Estimates for ideal, clean interfaces

WC(10-11) covered by DyH2(110); ML-predicted r²SCAN+rVV10; work per unit area to separate the interface into two free surfaces: 2.78 J m-2
Pm-3m ScAl3(100) on F-43m AlAs(110); ML-predicted r²SCAN+rVV10 (remark: this method failed a lab check: work of separation); work per unit area to separate the interface into two free surfaces: 1.43 J m-2
MoP2(111) covered by HoHg(111); ML-predicted r²SCAN+rVV10; work per unit area to separate the interface into two free surfaces: 2.68 J m-2
SnO2(110) covered by hexagonal La(0001); ML-predicted r²SCAN+rVV10 (remark: this method failed a lab check: work of separation); work per unit area to separate the interface into two free surfaces: 3.15 J m-2
Sr4As2O(001) covered by PrMg(100); ML-predicted r²SCAN+rVV10 (remark: this method failed a lab check: work of separation); work per unit area to separate the interface into two free surfaces: 0.89 J m-2
Im-3m Mo(100) on F-43m HfPdSn(100); ML-predicted r²SCAN+rVV10 (remark: this method failed a lab check: work of separation); work per unit area to separate the interface into two free surfaces: 4.77 J m-2
I41/amd Sn(110) on Cmcm ZrTe5(010); ML-predicted r²SCAN+rVV10; work per unit area to separate the interface into two free surfaces: 0.36 J m-2
SrSn2As2(0001) covered by HfB2(0001); ML-predicted r²SCAN+rVV10; work per unit area to separate the interface into two free surfaces: 1.93 J m-2
Ba2ZnO3(001) covered by AlGaAs2(100) [zincblende (110)]; ML-predicted r²SCAN+rVV10; work per unit area to separate the interface into two free surfaces: 1.71 J m-2
Fm-3m Co(111) on Pm-3m KZnF3(100); ML-predicted r²SCAN+rVV10 (remark: this method failed a lab check: work of separation); work per unit area to separate the interface into two free surfaces: 1 J m-2
Pt2Ge(11-21) covered by ScSi(001); ML-predicted r²SCAN+rVV10; work per unit area to separate the interface into two free surfaces: 3.41 J m-2
Ta2Ni(110) covered by PdTe(10-10); ML-predicted r²SCAN+rVV10; work per unit area to separate the interface into two free surfaces: 3.33 J m-2
CaMgC2O6(21-34) covered by V2B3(010); ML-predicted r²SCAN+rVV10 (remark: this method failed a lab check: work of separation); work per unit area to separate the interface into two free surfaces: 1.24 J m-2
BaNiF6(10-10) covered by NbAs(001); ML-predicted r²SCAN+rVV10 (remark: this method failed a lab check: work of separation); work per unit area to separate the interface into two free surfaces: 3.22 J m-2
P-3m1 PdTe2(0001) on P63/mmc Zr(10-10); ML-predicted r²SCAN+rVV10; work per unit area to separate the interface into two free surfaces: 2.94 J m-2
Cu3NbSe4(110) covered by PtSn(10-10); ML-predicted r²SCAN+rVV10 (remark: this method failed a lab check: work of separation); work per unit area to separate the interface into two free surfaces: 0.96 J m-2
La2Zr2O7(110) covered by CdF2(110); ML-predicted r²SCAN+rVV10; work per unit area to separate the interface into two free surfaces: 1.27 J m-2
GaSb(110) covered by ScNiSb(110); ML-predicted r²SCAN+rVV10; work per unit area to separate the interface into two free surfaces: 2.05 J m-2
AcH2(111) covered by Cu3Sn(021); ML-predicted r²SCAN+rVV10; work per unit area to separate the interface into two free surfaces: 1.68 J m-2
Y(0001) on Hf-ended HfB2(0001) (aluminium diboride structure); ML-predicted r²SCAN+rVV10 (remark: this method has passed no lab check, and failed one on pairs that react); reversible work per unit area to separate the interface into two free surfaces: 3.15 J m-2
Rh(111) on TaN(10−10) (tungsten carbide structure); ML-predicted r²SCAN+rVV10 (remark: this method has passed no lab check, and failed one on pairs that react); reversible work per unit area to separate the interface into two free surfaces: 2.84 J m-2
CuPd(110)/Al2O3(100) (β-gallia structure); ML-predicted r²SCAN+rVV10 (remark: this method failed a lab check: a work of adhesion's change between two substrates); reversible work per unit area to separate the interface into two free surfaces: 0.78 J m-2
RuIn3(101) covered by AlGaAs2(100) [zincblende (110)]; ML-predicted r²SCAN+rVV10; work per unit area to separate the interface into two free surfaces: 1.53 J m-2
Re(0001)/Ta2Si(112) (CuAl2 structure); ML-predicted r²SCAN+rVV10 (remark: this method has passed no lab check, and failed one on pairs that react); reversible work per unit area to separate the interface into two free surfaces: 4.73 J m-2
P63/mmc Mo2GaC(0001) on P-3m1 La2O2Se(0001); ML-predicted r²SCAN+rVV10 (remark: this method failed a lab check: work of separation); work per unit area to separate the interface into two free surfaces: 1.77 J m-2
Pnma CaTiO3(100) on P21/c LaTaO4(001); ML-predicted r²SCAN+rVV10; work per unit area to separate the interface into two free surfaces: 1.32 J m-2
Y(0001)/TiB(210) (FeB structure); ML-predicted r²SCAN+rVV10 (remark: this method has passed no lab check, and failed one on pairs that react); reversible work per unit area to separate the interface into two free surfaces: 3.1 J m-2
Na2Se(111) covered by SnO2(101); ML-predicted r²SCAN+rVV10; work per unit area to separate the interface into two free surfaces: 0.69 J m-2
V(110)/BaWO4(001) (scheelite structure); ML-predicted r²SCAN+rVV10 (remark: this method failed a lab check: a work of adhesion's change between two substrates); reversible work per unit area to separate the interface into two free surfaces: 1.71 J m-2
Zr3GeO8(001) covered by tetragonal MoO2(001); ML-predicted r²SCAN+rVV10 (remark: this method failed a lab check: work of separation); work per unit area to separate the interface into two free surfaces: 2.73 J m-2
LiZn(100) covered by NbO(100); ML-predicted r²SCAN+rVV10; work per unit area to separate the interface into two free surfaces: 3.24 J m-2
ZnAl2O4(110) covered by Ga2AsP(112) [zincblende (110)]; ML-predicted r²SCAN+rVV10; work per unit area to separate the interface into two free surfaces: 1.34 J m-2